(0001)-oriented NiMnO3 surface in No. 148 | ML-r2SCAN meta-GGA | IP: 5.43 eV
(100)-oriented Ca2Si2Se6 surface in No. 14 | ML-r2SCAN meta-GGA | IP: 5.78 eV
(120)-oriented RbAlCl4 surface in No. 14 | ML-r2SCAN meta-GGA | IP: 7.76 eV
BLu3O6 in P21/m, (012) surface | ML-r²SCAN+rVV10 | IP: 6.09 eV
(110)-oriented Zn4HfTi3Si4S20 surface in No. 2 | ML-r2SCAN meta-GGA | IP: 6.29 eV
(131)-oriented Mg5ZnO6 surface in No. 12 | ML-r²SCAN+U | IP: 5.23 eV
(110)-oriented RbFeO2 surface in No. 31 | ML-r2SCAN meta-GGA | IP: 3.26 eV
(010)-oriented BaAl3Pd2O8 surface in No. 61 | ML-r2SCAN meta-GGA | IP: 4.52 eV